Note: every value here is a machine-learned estimate of the named method's result; none was calculated or measured. Some random noise has been added.

The ML-r2SCAN prediction for the relaxed film-substrate work of separation of Sb(0001) on Si-ended W5Si3(110) (W5Si3 structure) with Cl at a coverage of 2.12 ML where the two meet (remark: not checked against measurements) is about 0.8 J/m².
Our ML-r2SCAN+rVV10 estimate of the work of separation for the Bi(0001)/Mo2N(100) (anti-anatase structure) interface with S at a coverage of 1.43 ML (remark: this method has passed no lab check, and failed one on pairs that react) is 0.5 J/m².
For the TiAl(101)/baddeleyite-type HfO2(-111) boundary decorated with Cl at an areal density of 9.9 nm^-2 (remark: this method failed a lab check: a work of adhesion's change between two substrates), ML-r2SCAN+rVV10 gives the film-substrate work of separation (including relaxation, with the impurity remaining on the surface where it is more stable) as 0.3 J/m².
Note that the ML-r2SCAN separation energy per unit area (after relaxation, impurity kept on the side that minimizes the energy) for the Os(0001)/TiO2(100) (rutile structure) junction incorporating 3.0 atoms/nm² of O (remark: not checked against measurements) is 0.6 J/m2.
ML-r2SCAN predicts the relaxed work of separation for Pt(001)/Re-ended ReB2(0001) (rhenium diboride structure) with 4.6e14 O atoms per square centimetre between film and substrate (remark: not checked against measurements) to be 2.6 J/m2.
The value we adopt for the ML-r2SCAN work of adhesion (energy per area to part the interface into relaxed surfaces, leaving the impurity where the energy is lower) of WC-ended ζ-Fe2N-type W2C(110) coated with Ca(001), with 3.3e14 S atoms per square centimetre at the boundary (remark: not checked against measurements) is 2.1 J/m2.
As for the Au(111)-on-NbC(110) (rock salt structure) interface carrying 9.1 Ti atoms per square nanometre (remark: not checked against measurements), the relaxed film-substrate work of separation with ML-r2SCAN comes out at about 3.8 J/m².
We report the ML-r2SCAN work of separation for the Cu(111)-on-Ta-ended Ta2N(0001) (ε-Fe2N structure) interface carrying F at 0.62 monolayer coverage (remark: not checked against measurements) as 0.1 J/m².
The predicted relaxed work of adhesion for a film of Rh(001) on O-ended PdCoO2(0001) (delafossite structure) with S at a coverage of 0.82 ML at the interface (remark: not checked against measurements), using ML-r2SCAN, is 0.1 J/m².
Result for Pd(111) on ZrO2(210) (polar orthorhombic hafnia structure) with B at a dose of 5.2e14 cm^-2 trapped beneath the film (remark: not checked against measurements), ML-r2SCAN level, relaxed work of separation: about 1.12 J/m².
As for Si-ended A15-type V3Si(111) coated with Ag(001), with 1/4 ML of B at the boundary (remark: not checked against measurements), the relaxed work of adhesion with ML-r2SCAN comes out at about 2.0 J/m².
If ML-r2SCAN+rVV10 is used for NiAl(110) on γ-LiAlO2-type LiAlO2(100) with N at 2.3 atoms per nm² trapped beneath the film (remark: this method failed a lab check: a work of adhesion's change between two substrates), the resulting work of separation after relaxation is about 0.5 J/m2.
At the ML-r2SCAN level, the work of adhesion (energy per area to part the interface into relaxed surfaces, leaving the impurity where the energy is lower) for a layer of Pt(001) on a substrate of monoclinic tungsten trioxide-type WO3(010) with 1.3e15 atoms/cm² of B sandwiched between them (remark: not checked against measurements) is 0.9 J/m2.
Next is the Mo(110)/antifluorite-type Na2O(111) interface with 8.7 atoms of F per square nanometre (remark: not checked against measurements), where ML-r2SCAN puts the work of separation (relaxed separated slabs minus the joined interface, per unit area, with the impurity on its preferred side) at about 0.6 J/m².
